Values estimated by a neural network for known or invented materials (not calculations):

With ML-r2SCAN+rVV10, we obtain for rhombohedral Cl₆SrZr in R3̄ an electron mass (in the ab plane) of 4.9 m_e.

Calculations on monoclinic C₆H₁₀BiF₃O₁₁P₂ in C2/c with ML-hybrid DFT (HSE06) yield a predicted least direct gap of 5.76 eV.